Calculated results with some random noise added

P(Si)-Vac(Si) in hafnon (HfSiO4) was studied in approximate DFT-HSE06 (remark: P_Si–v_Si(+1) can rearrange into a lower defect; P_Si–v_Si can rearrange into a lower defect), where its transition level above valence band (+1/0) equals 1.61 eV.
Al(Si) in beta-Si3N4 [P63/m] was studied in approximate DFT-HSE06, where its transition level above valence band (0/-1) equals 0.53 eV.